Surrogate-model predictions

P42/mnm RuO2(110) on P63/mmc Zr2InN(10-10)
functional: ML-estimated r²SCAN+rVV10
work of separation: 2.92 J/m²

cubic HfW₂ (111) deposited on tetragonal protactinium (110)
functional: ML-estimated r²SCAN+rVV10
work of separation: 5.29 J/m²

tetragonal niobium arsenide (001) deposited on hexagonal Nb₃Se₄ (11-20)
functional: ML-estimated r²SCAN+rVV10
work of separation: 2.32 J/m²

cubic lanthanum monosulfide (100) deposited on trigonal barium zincate (01-12)
functional: ML-estimated r²SCAN+rVV10
remark: this method failed a lab check: work of separation
work of separation: 1.45 J/m²

Fm-3m VH2(110) on F-43m CdSe(100)
functional: ML-estimated r²SCAN+rVV10
remark: this method failed a lab check: work of separation
work of separation: 1.01 J/m²

cubic NiMnSb (100) deposited on rhombohedral RbPrSe₂ (10-11)
functional: ML-estimated r²SCAN+rVV10
remark: this method failed a lab check: work of separation
work of separation: 0.86 J/m²

barium (110) bonded to tantalum pentoxide (111)
functional: ML-estimated r²SCAN+rVV10
remark: this method failed a lab check: a work of adhesion's change between two substrates
work of separation: 1.55 J/m²

tetragonal Ti₅Si₄ (001) deposited on cubic ThRh₃ (100)
functional: ML-estimated r²SCAN+rVV10
work of separation: 5.83 J/m²

hexagonal YCu₅ (11-21) deposited on hexagonal nickel antimonide (10-10)
functional: ML-estimated r²SCAN+rVV10
work of separation: 2.01 J/m²

CuPd (110) bonded to corundum-type alumina (0001)
functional: ML-estimated r²SCAN+rVV10
remark: this method failed a lab check: a work of adhesion's change between two substrates
work of separation: 1.39 J/m²

P6/mmm SrAg5(11-21) on Pcca BiGaO3(100)
functional: ML-estimated r²SCAN+rVV10
remark: this method failed a lab check: work of separation
work of separation: 1.2 J/m²

hexagonal zirconium monotelluride (10-10) deposited on orthorhombic copper diselenide (101)
functional: ML-estimated r²SCAN+rVV10
work of separation: 0.32 J/m²